Formula & Space group & Method & E_vac − E_F [eV] \\
\hline
PaReCo(011) slab & Imma & ML-r²SCAN & 3.1 \\